Estimated by a model fitted to DFT

film of F-43m AlSb(100) on P4/nmm BaHCl(101) / estimated r2SCAN+rVV10 / work of separation W_sep: 0.77 J/m²